SnF$_3$(100) with a MoGe$_2$(001) overlayer was studied in ML-r2SCAN+rVV10 (remark: this method failed a lab check), where its work of separation per unit area equals 0.97 J m-2.
Within ML-r2SCAN+rVV10, t-HfO$_2$(100) with a V$_6$C$_5$(0001) overlayer (remark: this method failed a lab check) is found to have a work of separation per unit area of 1.84 J m-2.
P-6m2 WN(0001) on F-43m BeSe(110) was studied in ML-r2SCAN+rVV10 (remark: this method failed a lab check), where its work of separation per unit area equals 2.22 J m-2.
AgInO$_2$(01$\bar{1}$2) with a MnAl(001) overlayer was studied in ML-r2SCAN+rVV10 (remark: this method failed a lab check), where its work of separation per unit area equals 2.62 J m-2.
PbSe(100) with an InBr(110) overlayer was studied in ML-r2SCAN+rVV10 (remark: this method failed a lab check), where its work of separation per unit area equals 0.40 J m-2.
SrMg$_2$As$_2$(0001) with a Nb$_3$Se$_4$(10$\bar{1}$0) overlayer was studied in ML-r2SCAN+rVV10 (remark: this method failed a lab check), where its work of separation per unit area equals 1.02 J m-2.
BaHBr(001) with a RbBr(100) overlayer was studied in ML-r2SCAN+rVV10 (remark: this method failed a lab check), where its work of separation per unit area equals 0.29 J m-2.
Pm-3m CuAu3(111) on Cmcm InI(010), fit 2 was studied in ML-r2SCAN+rVV10 (remark: this method failed a lab check), where its work of separation per unit area equals 0.71 J m-2.
Fd-3m Ge(111) on I4/mmm Ca4Sb2O(001) was studied in ML-r2SCAN+rVV10 (remark: this method failed a lab check), where its work of separation per unit area equals 0.96 J m-2.
Bi$_{12}$GeO$_{20}$(100) with an AlTi$_4$N$_3$(0001) overlayer, fit 2 was studied in ML-r2SCAN+rVV10 (remark: this method failed a lab check), where its work of separation per unit area equals 4.37 J m-2.
Within ML-r2SCAN+rVV10, VB$_2$(10$\bar{1}$2) with a Cu$_2$SnTe$_3$(010) overlayer (remark: this method failed a lab check) is found to have a work of separation per unit area of 2.13 J m-2.
Within ML-r2SCAN+rVV10, CaNb$_2$O$_6$(100) with a NiSi$_2$(111) overlayer (remark: this method failed a lab check) is found to have a work of separation per unit area of 0.59 J m-2.
Within ML-r2SCAN+rVV10, Fm-3m LiF(100) on Cmcm FeAl6(111), fit 4 (remark: this method failed a lab check) is found to have a work of separation per unit area of 0.43 J m-2.
ScPt(110) with a Li(100) overlayer was studied in ML-r2SCAN+rVV10 (remark: this method failed a lab check), where its work of separation per unit area equals 1.60 J m-2.
BaF$_2$(110) with a K(110) overlayer was studied in ML-r2SCAN+rVV10 (remark: this method failed a lab check), where its work of separation per unit area equals 0.37 J m-2.
Within ML-r2SCAN+rVV10, P4/nmm BaZrN2(001) on R-3c InF3(0001) (remark: this method failed a lab check) is found to have a work of separation per unit area of 1.28 J m-2.